Surrogate-model predictions:

1. RbYS2 (space group R-3m), Cl on S's site: ML-r2SCAN+rVV10 with HSE06 band edges (remark: further charges may be stable) transition level above valence band (+1/0) 3.19 eV
2. Sn₃Ge₅Si₂O₂₀ (space group P2, No. 3), Oᵢ: ML-DD-RSH-CAM (remark: further charges may be stable) transition level above valence band (+1/0) 2.19 eV